{"formula": "HfO2 (010) (Pbca) on top of CuInS2 (101)", "xc": "ML-r2SCAN+rVV10 with HSE06 band edges", "valence band offset E_v(HfO2) − E_v(CuInS2) [eV]": -3.21}